Machine-learning estimates, not calculations

When orthorhombic CuSe₂(010)/tetragonal NbPd₃(112) is calculated with ML-estimated r2SCAN+rVV10, the work of separation W_sep is 1.9 J m-2. We ran ML-estimated r2SCAN+rVV10 on P63/mmc NiSb(10-11) on Fd-3m Ag2MoO4(110) (remark: this method failed a lab check: work of separation) and found that its work of separation W_sep is 1.39 J m-2. When hexagonal Nd(0001)/tetragonal Si₃Ge(112) [diamond structure (110)] is calculated with ML-estimated r2SCAN+rVV10 (remark: this method failed a lab check: work of separation), the work of separation W_sep is 2.8 J m-2. We ran ML-estimated r2SCAN+rVV10 on P4/mbm Hf3Ge2(110) on P4/nmm BiOI(001) (remark: this method failed a lab check: work of separation) and found that its work of separation W_sep is 0.7 J m-2. When cubic Si(100)/orthorhombic Zn₂SnO₄(001) [spinel (100)] is calculated with ML-estimated r2SCAN+rVV10, the work of separation W_sep is 2.17 J m-2. We ran ML-estimated r2SCAN+rVV10 on CaCu5-type YCo₅(101̄0)/body-centered cubic Na(110) and found that its work of separation W_sep is 1.74 J m-2. When cubic Mo₃Ga(111)/hexagonal Ta₂GaC(0001) is calculated with ML-estimated r2SCAN+rVV10, the work of separation W_sep is 4.85 J m-2. When Pm-3n Cr3Si(111) on P-62m Pd2Si(0001) is calculated with ML-estimated r2SCAN+rVV10, the work of separation W_sep is 4.92 J m-2. We ran ML-estimated r2SCAN+rVV10 on Fm-3m TiC(100) on Cmcm CaTi2O4(001) and found that its work of separation W_sep is 2.02 J m-2. When Nb(110) on In2O3(01−12) (corundum structure) is calculated with ML-estimated r2SCAN+rVV10 (remark: this method failed a lab check: a work of adhesion's change between two substrates), the work of separation W_sep is 3.37 J m-2. We ran ML-estimated r2SCAN+rVV10 on monoclinic HfO₂(111̄)/rhombohedral CuGaO₂(011̄2) and found that its work of separation W_sep is 1.55 J m-2. We ran ML-estimated r2SCAN+rVV10 on hexagonal Hf₂S(0001)/cubic CoGa(111) and found that its work of separation W_sep is 4.85 J m-2. When face-centered cubic Pb(100)/tetragonal AgGaSe₂(101) is calculated with ML-estimated r2SCAN+rVV10 (remark: this method failed a lab check: work of separation), the work of separation W_sep is 0.6 J m-2. When I-42d ZnSnAs2(110) on P63/mmc BN(0001) is calculated with ML-estimated r2SCAN+rVV10, the work of separation W_sep is 0.26 J m-2. When P21/c Ba2Bi2O5(100) on Pnma BiCuS2(001) is calculated with ML-estimated r2SCAN+rVV10, the work of separation W_sep is 0.63 J m-2. When Cmce Ga(001) on F-43m GaAs(110) is calculated with ML-estimated r2SCAN+rVV10 (remark: this method failed a lab check: work of separation), the work of separation W_sep is 0.92 J m-2.